These calculated values have been blurred a little, so none is exact.

Entry for a bilayer with arsenene on top of MgAl<sub>2</sub>Se<sub>4</sub>: approximate r2SCAN+rVV10 with HSE06 band edges conduction band step from MgAl<sub>2</sub>Se<sub>4</sub> to arsenene = -0.83 eV.
Density functional theory with approximate r2SCAN+rVV10 with HSE06 band edges puts the conduction band step from Mo<sub>0.5</sub>W<sub>0.5</sub>S<sub>2</sub> to WSSe for a bilayer with WSSe on top of Mo<sub>0.5</sub>W<sub>0.5</sub>S<sub>2</sub> at about 0.7 eV.
If you need the conduction band step from TeO<sub>2</sub> to GaSe for a bilayer with GaSe on top of TeO<sub>2</sub>, approximate r2SCAN+rVV10 with HSE06 band edges gives -0.6 eV.
Approximate r2SCAN+rVV10 with HSE06 band edges | a bilayer with WS<sub>2</sub> on top of PbI<sub>2</sub> | conduction band step from PbI<sub>2</sub> to WS<sub>2</sub> | 0.7 eV
Here the conduction band step from ZrSe<sub>3</sub> to PbI<sub>2</sub> for a bilayer with PbI<sub>2</sub> on top of ZrSe<sub>3</sub> is given by approximate r2SCAN+rVV10 with HSE06 band edges as about 0.46 eV.
Question: For MoTeS on CdI2, what is the conduction band step from CdI<sub>2</sub> to MoTeS in approximate r2SCAN+rVV10 with HSE06 band edges? Answer: about -0.53 eV.
